Estimates for ideal, clean interfaces

Crystal & Theory & Remark & Work of separation [J/m²] \\
\hline
VIr3(111) grown on Ta2GaC(0001) & ML-estimated r²SCAN+rVV10 & - & 6.07 \\
Pm-3m YbHg(111) on P-3m1 Ni2In3(01-11) & ML-estimated r²SCAN+rVV10 & - & 1.95 \\
Cu(111) grown on AgTaF6(001) & ML-estimated r²SCAN+rVV10 & this method failed a lab check: work of separation & 0.87 \\
Ca4Sb2O(001) grown on PbTe(100) & ML-estimated r²SCAN+rVV10 & - & 0.9 \\